Estimates, from a fitted model

For each compound: ML-estimated elastic constant C44 [GPa]; ML-estimated Debye characteristic temperature [K]; ML-estimated Hill shear modulus [GPa]
Br18GdNa3Pt2Rb4 6.5 124 6.2
Al1.6B0.4O3 80 783 80
In0.59Zr0.5F3.41 21.4 260 18
ordered K0.5Cs0.5Br 4.49 140 7.1
LiS6Si6 (P6/mmm, hexagonal) 22.7 383 24
Cu2Ge 41.9 317 40
Ta0.66W0.34 (Im-3m, cubic) 88 286 80
BiBrCaO2 19.7 217 22